To the reader: each result here is what a machine-learned model estimates the named functional would give, not a calculation or measurement. Some random noise has been added.

The ML-predicted HSE06 functional places the neutral-pair binding energy (positive when the pair is more stable than its separate neutral parts) for the nearest-neighbour configuration of substitutional Cr and the Te_Ge substitutional defect in germanium at 1.91 eV.
The ML-predicted HSE06 prediction for the defect-defect binding energy of the nearest-neighbour configuration of interstitial N and a single Au atom replacing Ge in Ge (remark: all defects neutral) is about 0.5 eV.
Q: What is the ML-predicted HSE06 binding energy (separated minus paired, all defects neutral) for an interstitial Cl atom with the Zn-on-Si substitution as its nearest neighbour in silicon? A: 1.9 eV.
With exchange and correlation described by ML-predicted HSE06, the pairwise binding energy for C substituting for Si in the first coordination shell of N on a host lattice site in silicon (remark: all defects neutral) is 0.9 eV.
For the vacancy-dopant cluster binding energy (amount by which the neutral cluster lies below all its isolated neutral parts) for the Si3InV complex in germanium, the ML-predicted HSE06 value is 1.5 eV.
The entry for a single Si2B2V defect in Ge (Fd-3m) records the ML-predicted HSE06 total neutral-cluster binding energy as -0.1 eV.
For SiGe, ordered as zinc blende (the real alloy is random) containing interstitial Ta and P at a site normally held by Ge as nearest neighbours, the binding energy (separated minus paired, all defects neutral) at the ML-predicted HSE06 level of theory is 0.58 eV.
